# Output of a DFT surrogate for materials that may not exist

Crystal  Symmetry  Case  Theory  Remark  Result
La2Ga3Al(010) surface  Cmmm, No. 65  -  ML-r2SCAN  -  work function 3.0 eV
La2ScBiO6  P21, No. 4  -  ML-r2SCAN+rVV10  -  electron effective mass 1.4 m_e
Sr2LaSb3O11  Immm, No. 71  neutral vacant antimony site (Va(Sb)), Sb-rich  ML-r2SCAN  -  energy of formation 10.6 eV
C49-TiSi2/O-terminated diamond(001) interface  -  -  ML-r2SCAN with HSE06 band edges  this method failed a lab check  electron injection barrier 3.1 eV
TaVGeN(10-12) surface  P-3m1, No. 164  -  ML-RPBE  -  hydrogen adsorption energy calculated with the RPBE functional -0.4 eV
Fe3Ge(211) surface  Pm-3m, No. 221  -  ML-r2SCAN  -  work function 4.4 eV
Mg2IrO4  Pbam, No. 55  -  ML-HSE06  -  optical dielectric constant 5.2
Mn2AlTe4  Pnma, No. 62  Mn/Al site exchange, charge: 0  ML-r2SCAN  -  energy cost of swapping two nearby atoms 0.8 eV
Co3Os4  R-3m, No. 166  -  ML-r2SCAN  -  E_f 0.2 eV/atom
FeSbSe  P21/c, No. 14  -  ML-r2SCAN  -  total (electronic + ionic) dielectric constant 36
amorphous SiO2-Y2O3-Ga2O3 (28.9 mol% Y2O3 and 5.4 mol% Ga2O3, balance SiO2)  -  -  ML-r2SCAN+rVV10  a learned potential made the glass  mass per unit volume 3.9 g/cm^3
TiZr3O8  I-42m, No. 121  hydrogen in an interstitial position (H(i))  an ML model of the study of a defect (r2SCAN, against HSE06's band edges)  further charges may be stable  defect formation energy E_f (E_F at midgap, most favorable chemical potentials) 0.7 eV